Machine-learning estimates, not calculations

Hf0.5Zr0.5O2 in hafnia's polar orthorhombic form, with Hf and Zr in alternate (001) planes, Ga at a site normally held by Hf in the first coordination shell of In occupying one Hf site by surrogate HSE06 -> binding energy (positive if they attract) (Ga_Hf(-1) + In_Hf(-1) → Ga_Hf–In_Hf(-2)) -0.02 eV
monoclinic ZrO2, Ba at a site normally held by Zr as a nearest neighbour of a single N atom replacing O by ML-estimated HSE06 (remark: shallow levels aren't counted) -> transition level above valence band (+2/0) 2.04 eV
silicon, Mo in place of one Si atom next to interstitial Si by estimated HSE06 -> binding energy in the neutral charge state 2.16 eV
crystalline InGaZnO4, with Ga and Zn ordered in rows, N at a site normally held by O and the Na-on-Zn substitution side by side by ML-predicted HSE06 -> pair binding energy (N_O(+4) + Na_Zn(-1) → N_O–Na_Zn(+3)) 1.85 eV
wurtzite GaN, Fe in place of one Ga atom paired with a Na_i interstitial by ML-predicted HSE06 -> binding energy of the neutral pair 1.23 eV
4H-SiC, Y_C with a neighbouring V_C with charge +3 by ML-HSE06 -> long-range migration barrier 4.91 eV
zinc-blende AlAs, Au in interstitial configuration [+1] by ML-estimated HSE06 -> migration energy 0.4 eV
theta-Al2O3, substitutional N on the O site immediately neighbouring the Sr_Al substitutional defect by ML-HSE06 (remark: shallow levels aren't counted) -> transition level below conduction band (0/-1) 4 eV
litharge-type SnO, Cl substituting for O immediately neighbouring As at a site normally held by Sn by ML-estimated HSE06 (remark: shallow levels aren't counted) -> transition level above valence band (+2/0) 0.12 eV
quartz-type GeO2, P interstitial, q = +3 by ML-r2SCAN -> migration barrier 1.43 eV
bulk hexagonal BN, complex of Cl at a site normally held by N and H at an interstitial site at nearest-neighbour separation by surrogate HSE06 -> binding energy of the complex formed via Cl_N(0) + H_i(-1) → Cl_N–H_i(-1) 1.11 eV
GaP [F-43m], Sn migration by the interstitial mechanism, zinc-blende, charge 0 by estimated r2SCAN -> activation energy for migration 0.88 eV